Machine-learning estimates, not calculations

We ran ML-estimated HSE06 on a complex of Mo in place of one Ga atom and an Y atom occupying a Ga site in alpha-GaN (remark: shallow levels aren't counted) and found that its ε(+3/+2) measured down from the conduction band edge is 2.39 eV.

When one Mn atom in an interstitial position and an interstitial O atom side by side in monoclinic HfO2 is calculated with ML-HSE06, the binding energy (positive if they attract) (Mn_i(+4) + O_i(0) → Mn_i–O_i(+4)) is 0.34 eV.

When silicon-site vanadium paired with silicon-site beryllium in 4H-carborundum is calculated with estimated HSE, the binding energy (positive if they attract) (Be_Si(-1) + vanadium_Si(+1) → Be_Si–vanadium_Si(0)) is 0.72 eV.

When a nearest-neighbor pair of a W atom occupying a Zr site and Ge substituting for Zr in monoclinic ZrO2 is calculated with estimated HSE06, the energy lowering upon pairing, Ge_Zr(-2) + W_Zr(+1) → Ge_Zr–W_Zr(-1) is 0.57 eV.

We ran ML-HSE06 on the Ge_Zn–V_Zn complex, q = -2 in ZnO (space group P63mc) (wurtzite) and found that its kinetic barrier to long-range diffusion is 1.44 eV.

When tantalum on the gallium site beside lithium on the gallium site in β-Ga2O3 is calculated with estimated HSE06 (remark: shallow levels aren't counted), the thermodynamic charge transition level (+1/0) from the valence band is 0.91 eV.

When the As_N-Ga_N pair in wurtzite AlN is calculated with ML-HSE06 (remark: shallow levels aren't counted), the transition level below conduction band (+2/+1) is 3.84 eV.

We ran ML-predicted HSE06 on the Fe_i defect paired with substitutional N on the O site at nearest-neighbour distance in alpha-Al2O3 (space group R-3c) (remark: shallow levels aren't counted) and found that its E(+5/+4) − E_VBM is 0.06 eV.

We ran ML-predicted HSE06 on the Mo_W-Fe_i pair in 2H-WSe2 (remark: shallow levels aren't counted) and found that its E_C − ε(+1/0) is 0.13 eV.

When O on Si's site next to interstitial O in SiGe, ordered as zinc blende (the real alloy is random) is calculated with estimated HSE06, the complex binding energy, O_Si(0) + O_i(0) → O_Si–O_i(0) is 1.08 eV.

When interstitial hafnium diffusion in Ge (space group Fd-3m) (diamond-cubic, charge +2) is calculated with surrogate HSE06, the migration barrier is 1.58 eV.

When the 1NN complex of Ga occupying one Ge site with C at a site normally held by O in quartz-type GeO2 is calculated with surrogate HSE06, the equilibrium binding energy at the host's own trapped hole's level is 4.7 eV.

When substitutional P on the Si site directly beside the N interstitial in alpha-quartz SiO2 (space group P3221) is calculated with surrogate HSE06 (remark: shallow levels aren't counted), the +2/+1 charge-state transition energy above the VBM is 0.98 eV.

We ran ML-estimated r2SCAN on the +3 state of the Sc interstitial in rhombohedral LiTaO3 and found that its rate-limiting migration barrier is 2.75 eV.

We ran surrogate HSE06 on a Zr_La substitution paired with an extra, interstitial Cu atom in hexagonal La2O3 (remark: shallow levels aren't counted) and found that its E_C − ε(0/-2) is 0.41 eV.

We ran estimated HSE06 on Mn on the Sn sublattice directly beside Al substituting for Sn in rutile SnO2 (space group P42/mnm) (remark: shallow levels aren't counted) and found that its charge transition level (+2/+1) below the conduction band minimum is 2.48 eV.